Surrogate-model predictions for materials that may not exist:

Formula; Space group; Functional; Free-carrier plasma frequency [eV]
Ca-Ag-Zn-Ir compound Ca2AgZn3Ir4; P-4m2, no. 115; ML-DFT (r2SCAN); 3.28
Y-Ru-Sn compound Y2RuSn; P4/mmm, no. 123; ML-DFT (r2SCAN); 4.49
Fe2Co4Sb2C; I4/mmm, no. 139; ML-DFT (r2SCAN); 2.43
MnCo2Si4Pd4Ru10; Cm, no. 8; ML-DFT (r2SCAN); 2.53
Mg3VIn12FeAu6; Amm2; ML-DFT (r2SCAN); 3.16
Au-Cu-Sn compound Au6CuSn; I4/mmm, no. 139; ML-DFT (r2SCAN); 6.96
Mg-Zn-Cu compound Mg2ZnCu8; P4/mmm, no. 123; ML-DFT (r2SCAN); 7.92
Sc-Ni-Rh compound Sc6Ni2Rh; Immm, no. 71; ML-DFT (r2SCAN); 1.64
AlV5Zn4Ga2; Immm; ML-DFT (r2SCAN); 2.54
Ca-Ni-Ga compound Ca2Ni2Ga; C2/c, no. 15; ML-DFT (r2SCAN); 2.75
SrMgZr2Zn; I-4m2; ML-DFT (r2SCAN); 2.43
barium iron palladium phosphide (BaFePdP2); P-42m, no. 111; ML-DFT (r2SCAN); 2.61
Y-Ni-In compound Y2NiIn8; P4/mmm, no. 123; ML-DFT (r2SCAN); 4.88
Sc-Nb-Co compound Sc2NbCo3; P6_3/mmc, no. 194; ML-DFT (r2SCAN); 2.65
Ag9Ge4Pd4Au3O18; Amm2; ML-DFT (r2SCAN); 1.18
Ag8Rh; I4/mmm; ML-DFT (r2SCAN); 5.45
Mn7Al3Co3Ge3N7; R-3m, no. 166; ML-DFT (r2SCAN); 2.08
Hf-Pd-Co compound Hf3PdCo8; R3m, no. 160; ML-DFT (r2SCAN); 2.60
nickel gallium sulfide (Ni2GaS3); I-4m2, no. 119; ML-DFT (r2SCAN); 1.54
Zn2NiAs2RuRh2; Cmmm, no. 65; ML-DFT (r2SCAN); 3.99
Ca-Cu-In compound CaCuIn3; I4mm, no. 107; ML-DFT (r2SCAN); 5.95
Ti2WGa; I4/m; ML-r2SCAN+rVV10; 3.29
CaZnCu6BiAu2; P-3m1; ML-DFT (r2SCAN); 4.85
BaEuAg2Se2F2; P4mm, no. 99; ML-DFT (r2SCAN); 0.58